Surrogate-model predictions for materials that may not exist (not first-principles results)

compound, method, remark, formation energy [eV per atom]
melt-quenched amorphous SiLaZnGaOx (Si:La:Zn:Ga = 30:26:26:18), ML-r2SCAN+rVV10, a learned potential made the glass, -2.8